Estimates, from a fitted model

# ML-estimated index n; ML-estimated Young's modulus [GPa]; ML-estimated thermal conductivity [W/(m K)]
Ba3Cr2O9S: 1.92, 105, 1.9
Ba2CdSb2: 3.60, 47.1, 0.8
FeH4O2P2: 1.91, 34.5, 3.2
Ca0.99Eu0.01SiO3: 1.63, 132, 3.6
Cs6GeO5: 1.79, 22.4, 0.62
Br8NiPb2Rb2: 1.94, 17.4, 0.36
Cl6GaKMg4S3: 1.79, 38.1, 1.4
EuKO2 (R-3m, No. 166): 1.90, 105, 4.2
As2MgSn: 3.25, 60, 5.6
GaGe2LiO6 (C2/c, No. 15): 1.79, 151, 5.9
H4K2O12Ta4Zn3: 1.96, 92, 1.7
B3EuLi8O12Os: 1.83, 102, 3.6
Zn6Sb10Pb: 4.13, 67, 3.6
KMn4Ga3F18: 1.43, 79, 2.2
Gd4Ge3O12: 1.90, 131, 2.9
Au3Br28Ga3Nb2: 2.20, 14.2, 0.62
C2H8TeCl6: 1.71, 10.2, 1.1
Ag3C2Cu3F17: 1.50, 31.0, 0.9
Ba2H4O9V2: 1.83, 56, 1.8
Cl6MoNa2: 1.75, 20.7, 1.3
H8MgNa2O12Se2: 1.53, 47.0, 1.4
Ti0.9Bi0.1O2: 2.56, 207, 3.2
FeGa3O12Yb4: 2.08, 198, 3.7
S0.564Bi0.376Te: 4.58, 36.6, 0.8
InCl3: 1.77, 20.0, 1.7
Dy4O19V2W4: 2.27, 183, 2.8
CoF3I4N: 2.23, 17.2, 0.9
BiINiS2: 3.41, 52, 1.0
Cl6H8N2Si: 1.60, 15.5, 1.0
AgBa2F13Hf2: 1.52, 55, 0.77
Li6Mo0.74W0.26N4: 2.22, 118, 4.9
Sr0.02Pb1.98CCl2O3: 2.08, 38.1, 0.76